Neural-network predictions for materials that may not exist:

| compound | space group | theory | density of states at the Fermi energy [per eV per atom] |
|---|---|---|---|
| Ag4 O3 Ra2 | P63/mmc | ML-r²SCAN | 0.163 |
| Co4 N6 Re15 | Ama2 | ML-r²SCAN | 0.391 |
| Ge6Sn5 | Immm | ML-r²SCAN | 0.254 |
| Al6 In2 Np2 Zn1 | Cmmm | ML-r²SCAN | 0.370 |
| LaIr2Ni2 | I4/mmm | ML-r²SCAN | 0.67 |
| In5 Ir3 Pd1 V1 Y2 | P4/nmm | ML-r²SCAN | 0.525 |
| Ca4 N8 W3 Zr1 | R-3m | ML-r²SCAN | 0.278 |
| In3 Sn4 Ti1 | I4/mmm | ML-r²SCAN | 0.515 |